Task: estimate the ML-HSE06 result for the (20-1) surface of Sr2Bi2O2S3 [C2/m] (from the bulk band edges).
Answer: ionization potential 5.19 eV

Q: What does ML-r²SCAN give for the (10-10) surface of La3AgGeS7 [P63] (from the bulk band edges)?
A: The ionization potential is 5.57 eV.

Task: estimate the ML-HSE06 result for monoclinic Ca3AlN3(100) [P2_1/c] (from the bulk band edges).
Answer: ionization potential 2.69 eV

Task: estimate the ML-r²SCAN+U result for the (31-1) surface of Ni2S3O8 [C2/m] (from the bulk band edges).
Answer: ionization potential 7.04 eV

Task: estimate the ML-r²SCAN result for the (110) surface of LaCrO4F [C2/m] (from the bulk band edges).
Answer: ionization potential 8.78 eV

Task: estimate the ML-r²SCAN+U result for monoclinic CaAl4Dy2O10(001) [P2_1/c] (from the bulk band edges) (remark: 4f levels left out).
Answer: ionization potential 6.74 eV

Task: estimate the ML-HSE06 result for monoclinic La4SeS5(201) [C2/m] (from the bulk band edges).
Answer: ionization potential 6.33 eV

Task: estimate the ML-r²SCAN result for orthorhombic In2O3(100) [Pccn] (from the bulk band edges).
Answer: ionization potential 6.43 eV

Q: What does ML-r²SCAN give for tetragonal Pb3O4(201) [P-42_1c] (from the bulk band edges)?
A: The ionization potential is 5.50 eV.

Q: What does ML-r²SCAN+rVV10 give for the (20-1) surface of K2RuF6 [C2/m] (from the bulk band edges)?
A: The ionization potential is 5.44 eV.

Task: estimate the ML-HSE06 result for monoclinic PbPdO3(010) [P2/c] (from the bulk band edges).
Answer: ionization potential 5.99 eV

Task: estimate the ML-HSE06 result for the (103) surface of Ta4MnIn9Cu2S16 [P4mm] (from the bulk band edges).
Answer: ionization potential 4.81 eV